Approximate values from a learned model for known or invented materials (not first-principles results):

We ran ML-DFT-r2SCAN on Mg₂CaOsO₆ in No. 146 and found that its vibrational free energy (100 K) is 66.4 meV/atom. When potassium manganate(VII) in No. 62 is calculated with ML-r²SCAN+U, the vibrational free energy (100 K) is 65.3 meV/atom. We ran ML-DFT-r2SCAN on Na₂Au₃Si₄O₈ in No. 191 and found that its vibrational free energy (100 K) is 72.0 meV/atom. We ran ML-DFT-r2SCAN on DyMgGe in No. 139 and found that its vibrational free energy (100 K) is 25.4 meV/atom.